Estimated by a model fitted to DFT

[ML-estimated r2SCAN+rVV10] layered lithium niobite (0001)/rhombohedral indium fluoride (01-12): ideal work of separation = 1.09 J m-2
[ML-estimated r2SCAN+rVV10] tetragonal CuAu (001)/tetragonal Zr2Ni (110): ideal work of separation = 3.86 J m-2
[ML-estimated r2SCAN+rVV10] chromium (110)/lanthanum indate (001) stack (remark: this method failed a lab check: a work of adhesion's change between two substrates): ideal work of separation = 2.91 J m-2
[ML-estimated r2SCAN+rVV10] MAX-phase Ti2GaN (10-10)/cubic lithium bromide (110) (remark: this method failed a lab check: work of separation): ideal work of separation = 0.44 J m-2